Task: estimate the ML-r²SCAN+rVV10 with HSE06 band edges result for BaTiF6(01-12) contacted by K(110) (remark: this method failed a lab check).
Answer: electron injection barrier 0.49 eV

Task: estimate the ML-r²SCAN+rVV10 with HSE06 band edges result for Im-3m Li(100) on R-3m SrCN2(01-12), fit 2 (remark: this method failed a lab check).
Answer: electron injection barrier 0.87 eV

Q: What does ML-r²SCAN+rVV10 with HSE06 band edges give for Cmcm CrB(021) on Fm-3m BaF2(111) (remark: this method failed a lab check)?
A: The electron injection barrier is 2.57 eV.

Q: What does ML-r²SCAN+rVV10 with HSE06 band edges give for triclinic HfZrO4(001) [baddeleyite (001)] contacted by Ru(0001) (remark: this method failed a lab check)?
A: The electron injection barrier is 1.72 eV.

Task: estimate the ML-r²SCAN+rVV10 with HSE06 band edges result for MgSb2O6(001) contacted by V3B4(001), lattice match 2 (remark: this method failed a lab check).
Answer: electron injection barrier 0.18 eV

Q: What does ML-r²SCAN+rVV10 with HSE06 band edges give for KSmS2(10-14) contacted by TiSi2(111) [Fddd] (remark: this method failed a lab check; 4f levels left out)?
A: The electron injection barrier is 0.98 eV.

Task: estimate the ML-r²SCAN+rVV10 with HSE06 band edges result for Fd-3m YIr2(100) on P42/mnm SnO2(100) (remark: this method failed a lab check).
Answer: electron injection barrier -0.41 eV

Q: What does ML-r²SCAN+rVV10 with HSE06 band edges give for AgNbF6(001) [P42/mcm] contacted by CoSi(100) (remark: this method failed a lab check)?
A: The electron injection barrier is 1.39 eV.

Task: estimate the ML-r²SCAN+rVV10 with HSE06 band edges result for Sb2Te3(0001) contacted by Hf3AlN(001) (remark: this method failed a lab check).
Answer: electron injection barrier -0.13 eV

Task: estimate the ML-r²SCAN+rVV10 with HSE06 band edges result for LuNbO4(010) contacted by Pt(111) (remark: this method failed a lab check).
Answer: electron injection barrier 1.40 eV

Task: estimate the ML-r²SCAN+rVV10 with HSE06 band edges result for GaAs(110) contacted by Pd(111) (remark: this method failed a lab check).
Answer: electron injection barrier 0.63 eV

Task: estimate the ML-r²SCAN+rVV10 with HSE06 band edges result for HfSe2(0001) contacted by YB12(100) (remark: this method failed a lab check).
Answer: electron injection barrier 0.16 eV

Task: estimate the ML-r²SCAN+rVV10 with HSE06 band edges result for CaIn2P2(0001) contacted by Pt(111), lattice match 2 (remark: this method failed a lab check).
Answer: electron injection barrier 1.18 eV

Task: estimate the ML-r²SCAN+rVV10 with HSE06 band edges result for Gd3GaO6(110) contacted by BaPd(010) (remark: this method failed a lab check; 4f levels left out).
Answer: electron injection barrier 1.14 eV

Q: What does ML-r²SCAN+rVV10 with HSE06 band edges give for P21/c Pd7Se2(100) on Fm-3m CaO(100) (remark: this method failed a lab check)?
A: The electron injection barrier is 3.04 eV.

Q: What does ML-r²SCAN+rVV10 with HSE06 band edges give for Sb2S3(100) contacted by NbAu2(11-20) (remark: this method failed a lab check)?
A: The electron injection barrier is 0.87 eV.

Task: estimate the ML-r²SCAN+rVV10 with HSE06 band edges result for Ag3PO4(100) contacted by CoGe(001) (remark: this method failed a lab check).
Answer: electron injection barrier 0.42 eV

Q: What does ML-r²SCAN+rVV10 with HSE06 band edges give for ThO2(111) contacted by LaB6(111) (remark: this method failed a lab check)?
A: The electron injection barrier is 2.02 eV.

Q: What does ML-r²SCAN+rVV10 with HSE06 band edges give for AlGaAs2(100) [zincblende (110)] contacted by TaSi2(0001), lattice match 2 (remark: this method failed a lab check)?
A: The electron injection barrier is 0.92 eV.

Task: estimate the ML-r²SCAN+rVV10 with HSE06 band edges result for Sr3ThSe5(001) [I4/mcm] contacted by MgAg(100) (remark: this method failed a lab check).
Answer: electron injection barrier 0.29 eV

Task: estimate the ML-r²SCAN+rVV10 with HSE06 band edges result for P63/mmc Nb4AlC3(0001) on I4/mmm Dy2O2Te(103) (remark: this method failed a lab check; 4f levels left out).
Answer: electron injection barrier 0.13 eV

Task: estimate the ML-r²SCAN+rVV10 with HSE06 band edges result for trigonal La2O3(0001) contacted by Cu(100), lattice match 2 (remark: this method failed a lab check).
Answer: electron injection barrier 2.02 eV

Task: estimate the ML-r²SCAN+rVV10 with HSE06 band edges result for Fm-3m DyH2(111) on Pnma BaI2(001) (remark: this method failed a lab check; 4f levels left out).
Answer: electron injection barrier 0.54 eV

Q: What does ML-r²SCAN+rVV10 with HSE06 band edges give for Fm-3m Ca(100) on Pnma GeS(100) (remark: this method failed a lab check)?
A: The electron injection barrier is 0.44 eV.